Crystal & Theory & Remark & Unrelaxed W_sep [J/m^2] \\
\hline
Zr3Rh on a-HfSiO4 & ML-r2SCAN & a learned potential made the glass & 2.7 \\
CuZr on a-Al2O3 & ML-r2SCAN & a learned potential made the glass & 2.9 \\
crystalline W3AlN4 on a-HfSiO4, with 7 interfacial O atoms per nm² & ML-r2SCAN & a learned potential made the glass & 2.9 \\
CaCo on amorphous SiO2 & ML-r2SCAN & a learned potential made the glass & 2.2 \\
Pd3Ni on a-Al2O3 & ML-r2SCAN & a learned potential made the glass & 1.2 \\
Ni3Au on amorphous HfO2 & ML-r2SCAN & a learned potential made the glass & 1.3 \\
NbZn on a-Al2O3 & ML-r2SCAN & a learned potential made the glass & 1.1 \\
largely disordered PbW on a-Al2O3 & ML-r2SCAN & a learned potential made the glass & 0.5 \\
crystalline NbTaC2 on a-ZrO2, with 4.5 interfacial O atoms per nm² & ML-r2SCAN & a learned potential made the glass & 3.4 \\
Si3Be on amorphous ZrO2 & ML-r2SCAN & a learned potential made the glass & 2.5 \\
crystalline Sc3MoC4 on a-HfSiO4 & ML-r2SCAN & a learned potential made the glass & 2.8 \\
Ru3Co on a-HfSiO4 & ML-r2SCAN & a learned potential made the glass & 1.1 \\
crystalline CdMo on a-HfO2 & ML-r2SCAN & a learned potential made the glass & 1.5 \\
crystalline NbZrN2 on a-SiO2 & ML-r2SCAN & a learned potential made the glass & 0.8 \\
Pb3Os on amorphous Al2O3 with 2 O/nm² between them & ML-r2SCAN & a learned potential made the glass & 0.9 \\
Cu3Ir on a-HfO2 & ML-r2SCAN & a learned potential made the glass & 1.5 \\
crystalline TiCaN2 on a-HfSiO4 & ML-r2SCAN & a learned potential made the glass & 1.9 \\
largely disordered AgAl on a-HfO2, with 2 interfacial O atoms per nm² & ML-r2SCAN & a learned potential made the glass & 3.0 \\
crystalline TiN on amorphous HfSiO4 & ML-r2SCAN & a learned potential made the glass & 1.1 \\
largely disordered NiSr on a-Al2O3 & ML-r2SCAN & a learned potential made the glass & 2.8 \\
crystalline NiOs on a-HfO2, with 7 interfacial O atoms per nm² & ML-r2SCAN & a learned potential made the glass & 2.0 \\
crystalline WZrN2 on amorphous SiO2 & ML-r2SCAN & a learned potential made the glass & 0.8 \\
Sn3Pb on amorphous Al2O3 & ML-r2SCAN & a learned potential made the glass & 0.3 \\
Ti3Re on amorphous SiO2 & ML-r2SCAN & a learned potential made the glass & 3.1 \\